Rough figures, taken from calculations and perturbed at random.

Density functional theory with approximate r²SCAN+rVV10 with HSE06 band edges puts the valence band offset Ev(HfS₂) − Ev(PtSeTe) for a PtSeTe/hafnium disulfide heterobilayer (remark: unreliable, as it has next to no gap; this method failed a lab check: barrier for holes) at -2.3 eV.
The entry for a tungsten disulfide/MgPSe₃ heterobilayer (remark: this method failed a lab check: barrier for holes) records the approximate r²SCAN+rVV10 with HSE06 band edges valence band offset Ev(MgPSe₃) − Ev(WS₂) as -0.42 eV.
For a MoSi₂N₄/hafnium triselenide heterobilayer (remark: this method failed a lab check: barrier for holes), approximate r²SCAN+rVV10 with HSE06 band edges gives the valence band offset Ev(HfSe₃) − Ev(MoSi₂N₄) as 0.19 eV.
For the valence band offset Ev(HfS₂) − Ev(PtTeSe) of PtTeSe on HfS2 (remark: this method failed a lab check: barrier for holes), approximate r²SCAN+rVV10 with HSE06 band edges yields -0.85 eV.
Approximate r²SCAN+rVV10 with HSE06 band edges puts the valence band offset Ev(HfSe₂) − Ev(ZrSSe) for a ZrSSe/hafnium diselenide heterobilayer (remark: this method failed a lab check: barrier for holes) at 0.6 eV.
Note on a MoₓW₁₋ₓTe₂ (x = 0.5)/tungsten disulfide heterobilayer (remark: this method failed a lab check: barrier for holes): valence band offset Ev(WS₂) − Ev(Mo₀.₅W₀.₅Te₂) with approximate r²SCAN+rVV10 with HSE06 band edges is about -1.03 eV.
In the approximate r²SCAN+rVV10 with HSE06 band edges description of a PtSSe/PbFI heterobilayer (remark: this method failed a lab check: barrier for holes), the valence band offset Ev(PbFI) − Ev(PtSSe) is -1.2 eV.
Entry for a ZrSeS/PtSeTe heterobilayer (remark: unreliable, as it has next to no gap; this method failed a lab check: barrier for holes): approximate r²SCAN+rVV10 with HSE06 band edges valence band offset Ev(PtSeTe) − Ev(ZrSeS) = about 1.05 eV.
Modelling a WTeSe/MoₓW₁₋ₓS₂ (x = 0.5) heterobilayer (remark: this method failed a lab check: barrier for holes) with approximate r²SCAN+rVV10 with HSE06 band edges, one finds that the valence band offset Ev(Mo₀.₅W₀.₅S₂) − Ev(WTeSe) is about -0.2 eV.
Q: What is the approximate r²SCAN+rVV10 with HSE06 band edges valence band offset Ev(arsenene) − Ev(PtSe₂) for PtSe2 on arsenene (remark: this method failed a lab check: barrier for holes)? A: about -0.54 eV.
The value we adopt for the approximate r²SCAN+rVV10 with HSE06 band edges valence band offset Ev(In₂Se₃-oct) − Ev(HfSe₃) of HfSe3 on In2Se3-oct (remark: unreliable, as it has next to no gap; this method failed a lab check: barrier for holes) is about -0.79 eV.
Modelling a calcium iodide/molybdenum trioxide heterobilayer (remark: this method failed a lab check: barrier for holes) with approximate r²SCAN+rVV10 with HSE06 band edges, one finds that the valence band offset Ev(MoO₃) − Ev(CaI₂) is about -2.6 eV.
Question: For Mo0.5W0.5S2 on PtSeS (remark: this method failed a lab check: barrier for holes), what is the valence band offset Ev(PtSeS) − Ev(Mo₀.₅W₀.₅S₂) in approximate r²SCAN+rVV10 with HSE06 band edges? Answer: about -0.9 eV.
[approximate r²SCAN+rVV10 with HSE06 band edges] The valence band offset Ev(MoS₂) − Ev(CaI₂) for CaI2 on MoS2 (remark: this method failed a lab check: barrier for holes) is 0.72 eV.
System: a lanthanum oxybromide/cadmium iodide heterobilayer (remark: this method failed a lab check: barrier for holes); functional: approximate r²SCAN+rVV10 with HSE06 band edges; valence band offset Ev(CdI₂) − Ev(LaOBr): about 1.27 eV.
For a system consisting of Mo0.25W0.75Te2 on MoSeS (remark: this method failed a lab check: barrier for holes), the approximate r²SCAN+rVV10 with HSE06 band edges valence band offset Ev(MoSeS) − Ev(Mo₀.₂₅W₀.₇₅Te₂) is -1.7 eV.
The approximate r²SCAN+rVV10 with HSE06 band edges valence band offset Ev(In₂Se₃-oct) − Ev(CF) for a carbon monofluoride/In2Se3-oct heterobilayer (remark: this method failed a lab check: barrier for holes) is 2.1 eV.
